Estimated by a model fitted to DFT

At the ML-estimated HSE06 level, B on C's site next to Pd on Si's site in 3C-SiC shows a binding energy of the complex formed via B_C(0) + Pd_Si(+1) → B_C–Pd_Si(+1) of 1.87 eV.

According to ML-HSE06, phosphorus migration by the vacancy mechanism in Ga2O3 in C2/m (β-phase, on Ga's site, paired with a vacancy of Ga, charge -1) has a migration barrier of 3.55 eV.

According to ML-HSE06, a Mn_Ga substitution beside substitutional barium on the indium sublattice in In0.5Ga0.5As, with In and Ga in alternate (001) planes (the real alloy is mostly random) has a complex binding energy with E_F at mid-gap of -0.07 eV.

According to ML-predicted HSE06, Co in an interstitial position complexed with vanadium in an interstitial position in indium phosphide has an association energy (neutral pair from neutral constituents, isolated defects minus complex) of 0.55 eV.

At the ML-predicted HSE06 level, the 1NN complex of Ge substituting for Ga with Hf on the Ga sublattice in cubic GaP (remark: shallow levels aren't counted) shows a thermodynamic charge transition level (+1/0) from the valence band of 2.2 eV.

At the ML-estimated r2SCAN level, C on the O site paired with a O vacancy in charge state +2 in SiO2 in P3221 (α-quartz) shows a hopping barrier for long-range diffusion of 3.72 eV.

At the ML-predicted HSE06 level, Se on N's site next to Y on Ga's site in wurtzite GaN shows a stabilization energy of the pair in Se_N(+1) + Y_Ga(0) → Se_N–Y_Ga(+1) of -0.18 eV.

According to ML-estimated HSE06, Re interstitial carrying total charge +2 in α-Al2O3 has a migration energy of 3.33 eV.